Machine-learning estimates for materials that may not exist (not simulated directly):

HgK2As2 (space group P-1) (at a temperature of 300 K) was studied in ML-DFT (r2SCAN), where its four phonon percent of heat carrying phonons scattering equals 11.9.

Within ML-DFT (r2SCAN), Al3O3As (space group I4/mmm) (at 300 K) is found to have a four phonon percent of heat carrying phonons scattering of 7.4.

Within ML-DFT (r2SCAN), Sr3Te4O11 (space group P-1) (at a temperature of 300 K) is found to have a four phonon percent of heat carrying phonons scattering of 14.1.

barium oxide (space group Pbcm) (at a temperature of 300 K) was studied in ML-r2SCAN+rVV10, where its four phonon percent of heat carrying phonons scattering equals 10.8.

Ba5Lu6Ge4O20 (space group Pnma) (at 300 K) was studied in ML-DFT (r2SCAN), where its four phonon percent of heat carrying phonons scattering equals 6.4.

Within ML-r2SCAN+rVV10, spinel MgY2Te4 (at a temperature of 300 K) is found to have a four phonon percent of heat carrying phonons scattering of 10.8.

C10H24N2O4 (space group C2/m) (at a temperature of 300 K) was studied in ML-DFT (r2SCAN), where its four phonon percent of heat carrying phonons scattering equals 23.9.

InGaFe2TeSeS12 (space group P42nm) (at 300 K) was studied in ML-r2SCAN+U, where its four phonon percent of heat carrying phonons scattering equals 9.1.

Within ML-DFT (r2SCAN), Ni3ZnO6H6Cl2 (space group R-3m) (at a temperature of 300 K) is found to have a four phonon percent of heat carrying phonons scattering of 12.0.

ilmenite potassium metaantimonate (at a temperature of 300 K) was studied in ML-r2SCAN+rVV10, where its four phonon percent of heat carrying phonons scattering equals 5.60.

Within ML-DFT (r2SCAN), Mg3PSe4 (space group Pmn21) (at a temperature of 300 K) is found to have a four phonon percent of heat carrying phonons scattering of 10.1.

Ir5Al4SrRbS15 (space group C2/m) (at a temperature of 300 K) was studied in ML-DFT (r2SCAN), where its four phonon percent of heat carrying phonons scattering equals 9.9.